These calculated values have been blurred a little, so none is exact

HfSiO4 (I41/amd), In migration by the interstitial mechanism, zircon-type, charge +3 / approximate HSE06 hybrid DFT / migration energy barrier along the [0 0 1] direction: 0.8 eV
Y$_{3}$Al$_{5}$O$_{12}$ (Ia-3d), arsenic diffusing interstitially, garnet, 1- charge state / approximate HSE06 hybrid DFT (remark: In r2SCAN a form with the displaced host atom further from the guest, or the host further rearranged, lies up to 0.4 eV below the lowest compact form; The lowest form's or the saddle's largest moves, in the smaller cell and then in HSE06, add up to over 0.8 Å, so HSE06's value is less sure) / migration energy (E$_{m}$) for three-dimensional transport: 0.92 eV